These calculated values have been blurred a little, so none is exact

compound	space group	case	method	remark	result
wurtzite AlN	-	Ge on the Al site paired with an O_N substitution	approximate HSE06	-	equilibrium binding energy at the conduction band's bottom 2.13 eV
α-Al2O3	-	O interstitial in the first coordination shell of one Hf atom in place of a host Al atom	approximate HSE06	-	binding energy (attraction positive) for Hf_Al(+1) + O_i(-2) → Hf_Al–O_i(-1) 2.65 eV
4H-SiC	-	vacant Si site with substitutional N on the C site as its nearest neighbour	approximate HSE06	N_C–v_Si can rearrange into a lower defect; v_Si can rearrange into a lower defect	reaction energy gain for N_C(+1) + v_Si(-2) → N_C–v_Si(-1) 3.21 eV
zinc-blende GaAs	-	Cu on the Ga site paired with substitutional In on the Ga sublattice	approximate HSE06	-	defect-pair binding energy for Cu_Ga(-2) + In_Ga(0) → Cu_Ga–In_Ga(-2) 0.35 eV
α-quartz SiO2	P3221	B on Si's site next to interstitial Cu	approximate HSE06	the host may rearrange around B_Si–Cu_i(-2); the host may rearrange around Cu_i(-1)	binding energy (positive if they attract) (Fermi level at the conduction band's bottom) -0.06 eV
monoclinic HfO2	-	nearest-neighbor pair of substitutional zirconium on the hafnium sublattice and yttrium at a hafnium site	approximate HSE06	-	equilibrium binding energy at the conduction band's bottom -0.15 eV
monoclinic ZrO2	-	complex of Nb in place of one Zr atom and a Sc atom occupying a Zr site	approximate HSE06	-	charge-conserving binding energy for Nb_Zr(+1) + Sc_Zr(0) → Nb_Zr–Sc_Zr(+1) 0.16 eV
zinc-blende BAs	-	first-neighbour pair formed by Be occupying one B site and Si substituting for As	approximate HSE06	-	association energy for Be_B(-1) + Si_As(-1) + 2 h⁺ → Be_B–Si_As(0) -0.03 eV
bixbyite Y2O3	-	nearest-neighbor pair of a Si atom occupying an Y site and Ge on the Y site	approximate HSE06	-	charge-neutral pair binding energy 3.53 eV
bixbyite Sc2O3	-	nearest-neighbour pair of the Si_Sc substitutional defect and N at a site normally held by O	approximate HSE06	-	energy gain upon N_O(+1) + Si_Sc(+1) → N_O–Si_Sc(+2) 0.9 eV
rock-salt MgO	-	Sc_Mg-Sc_Mg complex	approximate HSE06	-	equilibrium binding energy at the valence band's top -0.41 eV
hexagonal La2O3	-	H_i interstitial beside substitutional strontium on the lanthanum sublattice	approximate HSE06	the host may rearrange around Sr_La–H_i(+1); the host may rearrange around Sr_La(+1)	equilibrium binding energy at the host's own trapped hole's level 0.45 eV
h-BN	P63/mmc	C on the N sublattice with a single Mg atom replacing B as its nearest neighbour	approximate HSE06	-	binding energy, neutral complex from neutral partners 1.3 eV
cubic InP	F-43m	P on the In site next to a Zn_In substitution	approximate HSE06	-	binding energy (positive if they attract) (P_In(+1) + Zn_In(-1) → P_In–Zn_In(0)) 0.15 eV
crystalline InGaZnO4, with Ga and Zn ordered in rows	-	Al in place of one Ga atom next to Sn in place of one Ga atom	approximate HSE06	-	binding energy when E_F lies at the valence band's top 0.36 eV
rhombohedral LaAlO3	-	F_O-H_i complex	approximate HSE06	-	charge-conserving binding energy for F_O(+1) + H_i(-1) → F_O–H_i(0) 0.58 eV
Hf0.5Zr0.5O2 in hafnia's polar orthorhombic form, with Hf and Zr in alternate (001) planes	-	complex of the Al_Zr substitutional defect and Ti occupying one Hf site at nearest-neighbour separation	approximate HSE06	-	binding energy of the pair in charge state 0 0.44 eV
2H-MoS2	P63/mmc	nearest-neighbour pair of the V_S defect and one Nb atom in place of a host Mo atom	approximate HSE06	-	charge-conserving binding energy for Nb_Mo(-1) + v_S(-1) → Nb_Mo–v_S(-2) -0.56 eV
bixbyite In2O3	-	first-neighbour pair formed by the N_O substitutional defect and a single Sn atom replacing In	approximate HSE06	N_O–Sn_In(+5) has rearranged away from the named sites; the host may rearrange around N_O–Sn_In(+5); N_O–Sn_In(+5) may not be converged	binding energy of the +5 complex -1.38 eV
β-Si3N4	-	C_Si-V_Si complex	approximate HSE06	C_Si–v_Si(+2) can rearrange into a lower defect; the host may rearrange around C_Si–v_Si(+2); C_Si–v_Si can rearrange into a lower defect; v_Si can rearrange into a lower defect	fixed-charge binding energy (q = +2) 2.58 eV
Si-I	-	Zn occupying one Si site with one Zn atom in place of a host Si atom as its nearest neighbour	approximate HSE06	-	neutral complex dissociation energy 1.39 eV
wurtzite GaN	-	O on the N site beside substitutional Al on the Ga sublattice	approximate HSE06	-	complex binding energy for total charge +1 0.32 eV
sinoite (Si2N2O)	-	nearest-neighbor pair of the Si vacancy and substitutional F on the O sublattice	approximate HSE06	F_O–v_Si(-3) may not be converged; the host may rearrange around v_Si(-2); v_Si can rearrange into a lower defect	defect-pair binding energy for F_O(-1) + v_Si(-2) → F_O–v_Si(-3) 4.96 eV
C	Fd-3m	substitutional Si on the C site and the As-on-C substitution side by side	approximate HSE06	-	energy lowering upon pairing, As_C(+1) + Si_C(0) → As_C–Si_C(+1) -1.68 eV
β-Ga2O3	-	nearest-neighbour pair of In substituting for Ga and one Li atom in place of a host Ga atom	approximate HSE06	the host may rearrange around In_Ga–Li_Ga(+2)	complex binding energy, In_Ga(0) + Li_Ga(+1) + h⁺ → In_Ga–Li_Ga(+2) 0.21 eV
quartz-type GeO2	-	F_O substitution next to a vacancy on the Ge site	approximate HSE06	F_O–v_Ge(-3) may not be converged; F_O–v_Ge can rearrange into a lower defect; v_Ge(-4) may not be converged; v_Ge can rearrange into a lower defect	Fermi-level-dependent binding energy at the conduction band's bottom 2.22 eV
Cu2O	Pn-3m	Mg_Cu-V_O pair	approximate HSE06	the host may rearrange around Mg_Cu(-1)	energy lowering upon pairing, Mg_Cu(-1) + v_O(0) → Mg_Cu–v_O(-1) 0.52 eV
zinc-blende CdTe	F-43m	sodium at a cadmium site next to a missing cadmium atom	approximate HSE06	-	binding energy of the neutral pair 0.46 eV